Machine-learning estimates, not calculations

Formula & Space group & System & Theory & Remark & Result \\
\hline
polar orthorhombic HfO2 & - & complex of the Si_Hf substitutional defect and Hf at an interstitial site at nearest-neighbour separation & estimated HSE06 & shallow levels aren't counted & +2/0 charge-state transition energy above the VBM 4.48 eV \\
rock-salt MgO & - & tin at a magnesium site beside indium on the magnesium site & ML-estimated HSE06 & shallow levels aren't counted & transition level for +3/+1 relative to the VBM 4.06 eV \\
monoclinic ZrO2 & - & Nb at a site normally held by Zr and a single Zr interstitial side by side & ML-predicted HSE06 & shallow levels aren't counted & (0/-1) level measured from the valence band maximum 4.68 eV \\
CuAu-I ordered InGaAs2 & - & Cl interstitial next to a H_i interstitial, an ordered alloy & estimated HSE06 & - & binding energy, neutral complex from neutral partners 1.11 eV \\
4H-SiC & - & Cl on the C site paired with Sn substituting for Si & estimated HSE06 & - & binding energy (positive if they attract) (Fermi level at the valence band's top) 0.02 eV \\
rhombohedral LaAlO3 & - & one Y atom in place of a host Al atom and an extra F atom between lattice sites on neighbouring sites & surrogate HSE06 & - & binding energy evaluated at the conduction band's bottom 0.58 eV \\
Hf0.5Zr0.5O2 in hafnia's polar orthorhombic form, with Hf and Zr in alternate (001) planes & - & Ga on the Hf site paired with a Cr interstitial & surrogate HSE06 & shallow levels aren't counted & thermodynamic +2/+1 level above the valence band 2.42 eV \\
bixbyite In2O3 & Ia-3 & B substituting for In paired with Mg substituting for In & estimated HSE06 & shallow levels aren't counted & E(0/-1) − E_VBM 1.21 eV \\
alpha-quartz SiO2 & P3221 & complex of yttrium at a silicon site and substitutional zirconium on the silicon sublattice & surrogate HSE06 & shallow levels aren't counted & (0/-1) level measured from the valence band maximum 2.43 eV \\
β-Ga2O3 & - & Ga_i interstitial beside interstitial C & ML-estimated HSE06 & - & binding energy (positive if they attract) (C_i(+1) + Ga_i(+3) → C_i–Ga_i(+4)) -0.85 eV \\
GeO2 & P42/mnm & N_O bound to a nearest-neighbour O vacancy [-1], rutile & ML-predicted HSE06 & - & migration energy 3.88 eV \\
zinc-blende InP & F-43m & vacancy on the In sublattice directly beside Na occupying one In site & ML-predicted HSE06 & - & reaction energy gain for Na_In(-2) + v_In(-2) → Na_In–v_In(-4) -0.71 eV \\